Properties predicted by machine learning for materials that may not exist (not calculations).

formula & symmetry & system & theory & ionization potential [eV] \\
\hline
(021) Be7HgTe8 surface & C2 & from the bulk band edges & ML-DFT-HSE06 & 5.51 \\